Properties predicted by machine learning.

crystal, space group, system, functional, remark, result
ZnMn6O7, R3, at 300 K, ML-r2SCAN+U, -, kL (no isotope scattering) 7.8 W/(m K)
(110)-oriented Al4GeN3 surface, #69, -, ML-r2SCAN, -, γ_surf 1.28 J/m²
"NaTa0.75Sb0.25O3/La0.5Y0.5LuO3 heterojunction, strained to La0.5Y0.5ScO3 (001)", -, -, an ML model of a dielectric-dependent hybrid+SOC, this method failed a lab check, Ev(first layer) - Ev(second layer) -0.73 eV
VGaO4, #14, -, ML-r2SCAN, -, shear modulus of elasticity 42.3 GPa
NiCr2O7, P21, "O migration by the vacancy mechanism, charge: -2, path: the easiest", ML-r2SCAN on a learned potential's paths, -, migration energy barrier 0.82 eV
CoLaSb4, #125, -, ML-r2SCAN, -, shear modulus of elasticity 36.8 GPa
AgSc2Te, #194, -, ML-r2SCAN, -, estimated electronic band gap 0.00 eV
AuYCaTe3, #35, -, ML-r2SCAN, -, estimated electronic band gap 0.89 eV
Pb(001) bonded to NbSi2(0001) (C40 type), -, -, ML-r2SCAN+rVV10, this method failed a lab check, W_sep 1.49 J/m²
"InP/Zn0.6875Cd0.3125Se0.75Te0.25 heterojunction, strained to GaAs (001)", -, -, ML-HSE06+SOC, this method failed a lab check, Ev(first layer) - Ev(second layer) 0.02 eV
"Sr0.5Ca0.5Hf0.75Sn0.25O3/Sr0.5Pb0.5HfO3 heterojunction, strained to LaScO3 (001)", -, -, an ML model of a dielectric-dependent hybrid+SOC, this method failed a lab check, Ev(first layer) - Ev(second layer) -1.35 eV
Sn10Co6Zr4Sm5, #164, -, ML-PBEsol, -, ΔHf -0.57 eV atom⁻¹
"Ca0.5Pb0.5HfO3/LaScO3 heterojunction, strained to Ba0.5Pb0.5Zr0.5Sn0.5O3 (001)", -, -, an ML model of a dielectric-dependent hybrid+SOC, this method failed a lab check, Ev(first layer) - Ev(second layer) 0.89 eV
AlCu2GdSr2O7, #46, -, ML-HSE06, -, electronic contribution to the dielectric constant 4.10
RhBi contact on 4H-SiC(000-1), -, -, ML-r2SCAN with HSE06 band edges, this method failed a lab check, ΦBn 1.27 eV
ZrSrTeS6, #149, -, ML-r2SCAN, -, r2SCAN high-frequency relative permittivity 7.14